Estimated by a model fitted to DFT

diamond (carbon), interstitial N atom next to an As substitutional
functional: ML-HSE
pairing energy for As_C^{+1} + N_i^{+1} -> (As_C-N_i)^{+2} (energy cost of separating the pair): -0.88 eV

zinc-blende SiGe in F-43m, Ga on Si's site next to H on Ge's site, an ordered alloy
functional: ML-estimated HSE
pairing energy for Ga_Si^{-1} + H_Ge^{-1} -> (Ga_Si-H_Ge)^{-2} (energy cost of separating the pair): 0.19 eV

baddeleyite-type hafnia, interstitial N atom next to a Ba atom occupying a Hf lattice site
functional: ML-predicted HSE
pairing energy for Ba_Hf^{-1} + N_i^{+2} -> (Ba_Hf-N_i)^{+1} (energy cost of separating the pair): 1.99 eV

4H-silicon carbide, interstitial C next to an In atom occupying a Si lattice site
functional: surrogate HSE
pairing energy for In_Si^{-1} + C_i^{0} -> (In_Si-C_i)^{-1} (energy cost of separating the pair): 0.28 eV

α-aluminum oxide, interstitial Ni atom next to an In atom occupying an Al lattice site
functional: estimated HSE
pairing energy for neutral pair from neutral constituents (energy cost of separating the pair): 0.36 eV

beta-Si3N4 in P63/m, Sr on Si's site next to a vacancy of N
functional: ML-HSE
pairing energy for Sr_Si^{-2} + V_N^{+1} -> (Sr_Si-V_N)^{-1} (energy cost of separating the pair): 4.23 eV

hexagonal gallium nitride, Ti atom occupying a Ga lattice site next to a Cl atom occupying a N lattice site
functional: surrogate HSE
pairing energy for Cl_N^{+2} + Ti_Ga^{0} -> (Cl_N-Ti_Ga)^{+2} (energy cost of separating the pair): 0.42 eV

2H-tungsten diselenide, interstitial Be atom next to an Ag atom occupying a W lattice site
functional: ML-estimated HSE
pairing energy for Ag_W^{-1} + Be_i^{+1} -> (Ag_W-Be_i)^{0} (energy cost of separating the pair): 1.9 eV

wurtzite ZnO in P63mc, Be on Zn's site next to Li on Zn's site
functional: ML-HSE
pairing energy for Be_Zn^{0} + Li_Zn^{0} -> (Be_Zn-Li_Zn)^{0} (energy cost of separating the pair): 0.52 eV

IGZO in P2/m, no. 10, Sr atom occupying a Zn lattice site next to a Si atom occupying a Zn lattice site, ordered mixed crystal
functional: ML-HSE
pairing energy for Si_Zn^{+2} + Sr_Zn^{0} -> (Si_Zn-Sr_Zn)^{+2} (energy cost of separating the pair): 0.2 eV

zinc-blende GaP in F-43m, As on Ga's site next to a vacancy of Ga
functional: ML-predicted HSE
pairing energy for EF = Ev + Eg/2 (energy cost of separating the pair): 1.78 eV

cubic boron arsenide, As-site vacancy next to a Ga atom occupying a B lattice site
functional: estimated HSE
pairing energy for Ga_B^{0} + V_As^{-1} -> (Ga_B-V_As)^{-1} (energy cost of separating the pair): 1.58 eV

α-quartz SiO2 in P3221, Nb on Si's site next to Zr on Si's site
functional: ML-estimated HSE
pairing energy for EF = Ev + Eg/2 (energy cost of separating the pair): 0.13 eV

zinc-blende gallium arsenide in F-43m, no. 216, Ga-site vacancy next to a Ta atom occupying a Ga lattice site
functional: ML-predicted HSE
pairing energy for Ta_Ga^{+2} + V_Ga^{-1} -> (Ta_Ga-V_Ga)^{+1} (energy cost of separating the pair): 0.9 eV

alpha-quartz germania in P3_121, no. 152, Y atom occupying a Ge lattice site next to a Mg atom occupying a Ge lattice site
functional: ML-HSE
pairing energy for Mg_Ge^{0} + Y_Ge^{+1} -> (Mg_Ge-Y_Ge)^{+1} (energy cost of separating the pair): 2.65 eV

zircon-type hafnium silicate, Sc atom occupying a Hf lattice site next to a Fe atom occupying a Hf lattice site
functional: surrogate HSE
pairing energy for Fe_Hf^{-1} + Sc_Hf^{-1} -> (Fe_Hf-Sc_Hf)^{-2} (energy cost of separating the pair): -0.28 eV